- SrSnSb₂ (I4/mcm): ML-hybrid DFT (HSE06) predicted band gap Eg 0.00 eV
- RbSrF₃ (Pna2₁): ML-hybrid DFT (HSE06) predicted band gap Eg 8.16 eV
- C₆H₁₂PN₃S (R3m): ML-hybrid DFT (HSE06) predicted band gap Eg 4.93 eV
- Sr₃Sn₈S₁₂ (R3̄): ML-hybrid DFT (HSE06) predicted band gap Eg 1.50 eV
- Fr₂LiYbCl₆ (Fm3̄m): ML-hybrid DFT (HSE06) predicted band gap Eg 3.42 eV
- PtSn₃Se₄O₄ (R3̄m): ML-hybrid DFT (HSE06) predicted band gap Eg 1.37 eV
- SrCa₂IrO₆ (P2₁/c): ML-hybrid DFT (HSE06) predicted band gap Eg 2.02 eV
- Cs₂Ba₃W₃Re₂O₂₀ (I4₁/a): ML-hybrid DFT (HSE06) predicted band gap Eg 4.92 eV
- Ca₂NbMoN₅ (R3̄m): ML-hybrid DFT (HSE06) predicted band gap Eg 1.52 eV
- Ti3C6O6Br2H14 (P21212): ML-HSE06+D3 predicted band gap Eg 3.35 eV
- ZnAl₂Sb₂O (Cmc2₁): ML-hybrid DFT (HSE06) predicted band gap Eg 0.38 eV
- monoclinic SmPO₄: ML-hybrid DFT (HSE06) (remark: 4f levels left out) predicted band gap Eg 7.64 eV